Values estimated by a neural network for known or invented materials (not simulated directly)

[ML-DFT-r2SCAN] SrAl2GeO6 [R-3]: static permittivity = 9
[ML-DFT-r2SCAN] TbIn3F6 [R3]: static permittivity = 19
[ML-r2SCAN+U+rVV10 and HSE06] CsCrCl3 [P-1]: static permittivity = 6.5
[ML-r2SCANh] CaTiGe2O6 [P2_1/c]: static permittivity = 15